Rough figures, taken from calculations and perturbed at random

approximate HSE06 run on diamond cubic Si (Fd-3m), As on Si's site next to interstitial Ni (remark: As_Si–Ni_i(0) is lower with its parts further apart) finished: trap level E_t − E_v (+/0) = 0.63 eV
approximate HSE06 run on ferroelectric orthorhombic HfO₂, N–Y complex (N_O–Y_Hf) finished: trap level E_t − E_v (2+/+) = 1.4 eV
approximate HSE06 run on hexagonal GeO₂, N–Y complex (N_O–Y_Ge) (remark: N_O–Y_Ge can rearrange into a lower defect; the host may rearrange around N_O–Y_Ge(+1); the host may rearrange around N_O–Y_Ge(+2)) finished: trap level E_t − E_v (2+/+) = 1.85 eV
approximate HSE06 run on monoclinic ZrO₂ (P2₁/c, monoclinic), N–H complex (N_O–Hᵢ) finished: trap level E_t − E_v (2+/0) = 1.73 eV
approximate HSE06 run on C (Fd-3m), Be on C's site next to N on C's site finished: trap level E_t − E_v (0/-) = 1.29 eV
approximate HSE06 run on β-Ga2O3 (C2/m), Fe on Ga's site next to Zr on Ga's site finished: trap level E_t − E_v (+/0) = 3.55 eV
approximate HSE06 run on wurtzite BeO (P63mc), B on Be's site next to F on O's site (remark: B_Be–F_O(-3) can rearrange into a lower defect; B_Be–F_O(-4) can rearrange into a lower defect; B_Be–F_O(-4) may not be converged; B_Be–F_O can rearrange into a lower defect) finished: trap level E_t − E_v (3-/4-) = 8.62 eV
approximate HSE06 run on zinc-blende SiGe (F-43m), Si vacancy, an ordered alloy finished: trap level E_t − E_v (+/0) = -0.44 eV
approximate HSE06 run on HfZrO₄ (Pc, monoclinic), Sr–Y complex (Sr_Hf–Y_Hf), alloy in an ordered configuration finished: trap level E_t − E_v (-/3-) = 1.21 eV
approximate HSE06 run on h-BN (P63/mmc), Al on B's site next to C on B's site (remark: some electrons of Al_B–C_B(-2) may be the host's own; the host may rearrange around Al_B–C_B(-2)) finished: trap level E_t − E_v (-/2-) = 5.35 eV
approximate HSE06 run on α-Al₂O₃, Mg–Mg complex (Mg_Al–Mg_Al) finished: trap level E_t − E_v (-/2-) = 1.53 eV
approximate HSE06 run on 4H-SiC, B–S complex (B_Si–S_C) finished: trap level E_t − E_v (+/0) = 3.22 eV
approximate HSE06 run on alpha-GaN, In–Mn complex (In_Ga–Mn_Ga) finished: trap level E_t − E_v (0/-) = 1.07 eV
approximate HSE06 run on α-quartz SiO2 (P3221), C on O's site next to Ga on Si's site (remark: C_O–Ga_Si can rearrange into a lower defect) finished: trap level E_t − E_v (0/-) = 3.79 eV
approximate HSE06 run on zinc-blende GaAs, O–vacancy complex (O_As–V_As) (remark: the host may rearrange around O_As–v_As(0); O_As–v_As(-2) can rearrange into a lower defect; the host may rearrange around O_As–v_As(-2); O_As–v_As can rearrange into a lower defect) finished: trap level E_t − E_v (0/2-) = 1.1 eV
approximate HSE06 run on wurtzite AlN (P63mc), Ti on Al's site next to Zn on Al's site (remark: at or just beyond a band edge in HSE06) finished: trap level E_t − E_v (-/2-) = 5.91 eV
approximate HSE06 run on wurtzite ZnO (P6₃mc, hexagonal), In–vacancy complex (In_Zn–V_O) finished: trap level E_t − E_v (3+/+) = 0.35 eV
approximate HSE06 run on bixbyite In₂O₃, S substitutional on O (S_O) finished: trap level E_t − E_v (2+/0) = 1.77 eV
approximate HSE06 run on β-Si3N4 (P63/m), Al on Si's site next to Ge on Si's site finished: trap level E_t − E_v (0/-) = 0.78 eV
approximate HSE06 run on antiferrodistortive SrTiO₃, La–vacancy complex (La_Sr–V_Ti) (remark: sensitive to the host's soft mode; the perfect host can distort, which the reference lacks; the host may rearrange around La_Sr–v_Ti(+1); La_Sr–v_Ti can rearrange into a lower defect) finished: trap level E_t − E_v (+/3-) = 1.85 eV
approximate HSE06 run on CaF2 (Fm-3m), vacancy of F next to interstitial H (remark: the atom fills the vacancy) finished: trap level E_t − E_v (2+/0) = 5.7 eV
approximate HSE06 run on HfSiO₄ (I4₁/amd, tetragonal), F–F complex (F_O–F_O) (remark: the host may rearrange around F_O–F_O(-2); some electrons of F_O–F_O(-4) may be the host's own) finished: trap level E_t − E_v (2-/4-) = 6.51 eV
approximate HSE06 run on InGaZnO4 (P2/m), W on In's site next to a vacancy of In, an ordered alloy finished: trap level E_t − E_v (0/-) = 2.7 eV
approximate HSE06 run on hexagonal La2O3 (P-3m1), Al on La's site next to Si on La's site finished: trap level E_t − E_v (2+/+) = 0.09 eV